Rough figures, taken from calculations and perturbed at random.

According to approximate DFT (r2SCAN), the activation barrier for migration along the (1 0 0) plane (upper bound) for the Ta–vacancy pair moving on the Hf sublattice in hafnia (P2₁/c, monoclinic, monoclinic, q=-3) equals about 3.43 eV.
The activation barrier for migration along the (0 0 1) plane (upper bound) for Ar migration by the interstitial mechanism in InGaZnO4 (P2/m, ordered crystalline, charge 0), according to approximate DFT (r2SCAN), is 1.8 eV.
The approximate DFT (r2SCAN) migration barrier ΔEm in all three dimensions (upper limit) for Ta migration by the interstitial mechanism in ZrSiO4 (I41/amd, zircon-type, charge +5) is about 2.86 eV.
The value we adopt for the approximate DFT (r2SCAN) migration barrier ΔEm in all three dimensions (upper limit) of the Zn–vacancy pair moving on the Al sublattice in aluminum oxide (C2/m, monoclinic, θ-phase, q=-4) (remark: The guest and the vacancy have formal charges of one sign, so they may repel, and be kept together only by the definition) is about 3.19 eV.
The approximate DFT (r2SCAN) prediction for the migration barrier ΔEm in all three dimensions (upper limit) of interstitial O (Oᵢ) diffusion in ordered In₀.₅Ga₀.₅As (P4̄m2, tetragonal, ordered zinc-blende, q=0) is about 2.07 eV.
